Predictions of a model fitted to DFT for real and hypothetical materials (not first-principles results):

ML-r²SCAN+rVV10 run on orthorhombic ZnGeN₂(010)/orthorhombic PdF₄(100) junction (remark: this method failed a lab check) finished: work of interfacial separation = 2.37 J/m2
ML-r²SCAN with HSE06's shift run on amorphous 33.9Y₂O₃·27.4Ta₂O₅·24.2HfO₂·14.5SrO (remark: a learned potential made the glass; this method failed a lab check) finished: estimated Tauc bandgap Eg = 5.07 eV
ML-r²SCAN+rVV10 run on orthorhombic H₂GeCZn(001) surface (space group I2₁2₁2₁) finished: ionization energy = 5.26 eV
ML-DFT-r2SCAN run on omega-Ti, dilute Al solute finished: heat of solution ΔH_sol from the pure element = -0.91 eV
ML-r²SCAN with HSE06's shift run on amorphous Ge₂₄P₁₀Se₆₆ (remark: a learned potential made the glass; this method failed a lab check) finished: estimated Tauc bandgap Eg = 1.67 eV
ML-DFT-r2SCAN run on AlW in contact with a-HfO₂ (remark: a learned potential made the glass) finished: work of separation W_sep without relaxation = 2.19 J/m2
ML-DFT-r2SCAN run on tetragonal Ca₂Au₄Ga₃Pd (space group P4̄m2) finished: heat of formation = -0.59 eV/atom
ML-r²SCAN+rVV10 run on TiOCl bilayer (remark: this method failed a lab check) finished: interlayer separation energy = 0.223 J/m2